bismuth indium telluride BiIn3Te4 (space group No. 139)
functional: ML-DFT (r2SCAN)
electron-phonon resistivity at 300 K: 42 micro-ohm cm

SmFeTeO6 (10-12) (space group No. 163)
functional: ML-r²SCAN+U
remark: 4f levels left out
ionization potential: 6.2 eV

amorphous Sb14Si22Te64
functional: ML-r²SCAN+rVV10
remark: a learned potential made the glass
Young modulus: 18 GPa

Gd2Ir3Si (space group R-3m)
functional: ML-DFT (r2SCAN)
plasma frequency ω_p: 4.1 eV

TiVAl (space group P63/mmc)
functional: ML-DFT (r2SCAN)
electron-phonon resistivity at 300 K: 55 micro-ohm cm

NaSrSb (space group P4/nmm), at 300 K
functional: ML-r²SCAN+rVV10
isotopically pure lattice thermal conductivity: 2.4 W/(m·K)

a-Ge0.51Si0.06Sb0.04Se0.08S0.31
functional: ML-r²SCAN+D3
remark: a learned potential made the glass
predicted gap without tail states: 1.4 eV

intermetallic YSc5Pd4 (space group No. 123)
functional: ML-DFT (PBEsol)
shear modulus of elasticity: 36 GPa

Ni (nickel), dilute Ca impurity
functional: ML-DFT (r2SCAN)
enthalpy of solution from the pure element: 1.8 eV

K (110)/YVO4 (100) stack
functional: ML-r²SCAN+rVV10
remark: this method failed a lab check
ideal work of separation: 0.7 J/m^2

C13H17BO3 (001) (space group No. 2), from the bulk band edges
functional: ML-DFT (r2SCAN)
ionization potential: 5.1 eV

SrHf0.75Sn0.25O3/PbHf0.25Sn0.75O3 on PbZr0.75Ti0.25O3(001)
functional: an ML model of a dielectric-dependent hybrid with spin–orbit coupling
remark: this method failed a lab check
VBO (SrHf0.75Sn0.25O3 − PbHf0.25Sn0.75O3): -1.1 eV